Surrogate-model predictions

crystal, symmetry, system, method, remark, result
diamond cubic Si, -, single Na interstitial paired with one I atom in place of a host Si atom at nearest-neighbour distance, ML-estimated HSE06, shallow levels aren't counted, "+2/+1 level, VBM-referenced 0.59 eV"
wurtzite GaN, -, Ta atom occupying a Ga site beside I on the N site, surrogate HSE06, shallow levels aren't counted, transition level above valence band (+1/0) 2.9 eV
α-quartz SiO2, P3221, extra Na atom between lattice sites paired with the Y_Si substitutional defect at nearest-neighbour distance, ML-predicted HSE06, shallow levels aren't counted, "+1/0 level, VBM-referenced 1.23 eV"
wurtzite AlN, -, nearest-neighbor pair of chlorine replacing a nitrogen atom and boron on the aluminum site, surrogate HSE06, shallow levels aren't counted, thermodynamic +2/+1 level above the valence band 4.57 eV
hexagonal La2O3, -, Fe_La-N_O pair, estimated HSE06, shallow levels aren't counted, "+5/+4 level, VBM-referenced 1.12 eV"
monoclinic Ga2O3, -, Ca_Ga-Si_Ga pair, ML-predicted HSE06, shallow levels aren't counted, ε(+1/0) referenced to the valence band edge 0.53 eV
m-HfO2, -, Y on Hf's site next to interstitial Li, ML-HSE06, shallow levels aren't counted, +1/0 level relative to the VBM 0.28 eV
θ-Al2O3, -, Cu interstitial and P on the O sublattice on neighbouring sites, ML-HSE06, shallow levels aren't counted, transition level above valence band (+5/+4) 0.4 eV
β-Si3N4, -, Hf_Si-Na_Si pair, ML-estimated HSE06, shallow levels aren't counted, ε(-1/-2) above the valence band maximum 2.27 eV
zinc-blende GaP, -, Mg_Ga-Nb_Ga complex, surrogate HSE06, shallow levels aren't counted, ε(+1/0) − E_V 0.89 eV
4H-SiC, P63mc, "complex of substitutional aluminum on the carbon sublattice and an extra, interstitial oxygen atom", ML-HSE06, shallow levels aren't counted, +2/+1 charge-state transition energy above the VBM 0.46 eV
monoclinic ZrO2, -, C at a site normally held by O adjacent to W at a site normally held by Zr, ML-predicted HSE06, shallow levels aren't counted, thermodynamic -1/-2 level above the valence band 4.67 eV